# Output of a DFT surrogate for possibly hypothetical materials (not first-principles results)

Q: What does ML-r²SCAN give for Ru4PdGa5 in #123?
A: The density of states at the Fermi level is 0.6 per eV per atom.

Task: estimate the ML-r²SCAN+rVV10 result for ordered LaSb0.75As0.25 in #65.
Answer: density of states at the Fermi level 0.07 per eV per atom